| Crystal | Symmetry | Theory | Remark | Result |
|---|---|---|---|---|
| CoLu in contact with a-HfSiO4 | - | ML-r²SCAN | a learned potential made the glass; this method failed a lab check | metal gate effective work function 3.75 eV |
| BaPtAuAl5 | #44 | ML-r²SCAN | - | predicted bandgap energy 0.00 eV |
| Cu2GaBO4 | I-4 | ML-r²SCAN | - | bulk modulus K 170 GPa |
| a-H57Si23Ta16N4 (ρ = 2.086 g/cm³) | - | ML-r2SCAN+rVV10 | a learned potential made the glass | formation energy relative to the pure elements -0.07 eV/atom |